Task: estimate the ML-r²SCAN+rVV10 result for Mo2Se4Te2W in P3m1.
Answer: electron mass (along c) 2.23 m_e